# Learned estimates of DFT results for real and hypothetical materials

Pb$_{3}$Pt$_{9}$Sn$_{17}$Ga$_{4}$In$_{18}$ (space group P3m1, #156) by ML-r²SCAN -> plasma frequency ω$_{p}$ 3.40 eV
MgTi4O8 (space group C2/m) by ML-r²SCAN -> plasma frequency ω$_{p}$ 1.77 eV
Ca3Mg2As4 (space group C2/m) by ML-r2SCAN+rVV10 -> plasma frequency ω$_{p}$ 0.97 eV
CeGe2Ru2Se2O6 (space group No. 187) by ML-r²SCAN -> plasma frequency ω$_{p}$ 1.35 eV
MnZr$_{2}$N$_{2}$ (space group C2/m, #12) by ML-r²SCAN -> plasma frequency ω$_{p}$ 2.57 eV
V$_{3}$NbZr$_{4}$Se$_{8}$ (space group P$\bar{6}$, #174) by ML-r²SCAN -> plasma frequency ω$_{p}$ 1.40 eV
Ca$_{10}$Si$_{6}$F (space group I$\bar{4}$2m, #121) by ML-r²SCAN -> plasma frequency ω$_{p}$ 1.21 eV
RuPdPt6 (space group P4/mmm) by ML-r²SCAN -> plasma frequency ω$_{p}$ 5.25 eV
Ga$_{4}$PtCu$_{3}$ (space group Pmmm, #47) by ML-r²SCAN -> plasma frequency ω$_{p}$ 6.95 eV
GaLa$_{3}$Br$_{3}$ (space group Pm$\bar{3}$m, #221) by ML-r2SCAN+rVV10 -> plasma frequency ω$_{p}$ 2.58 eV
V$_{6}$AlNb$_{3}$Be$_{3}$Ta$_{2}$ (space group P$\bar{3}$m1, #164) by ML-r²SCAN -> plasma frequency ω$_{p}$ 2.27 eV
FeSiB (space group C2/m, #12) by ML-r²SCAN -> plasma frequency ω$_{p}$ 1.79 eV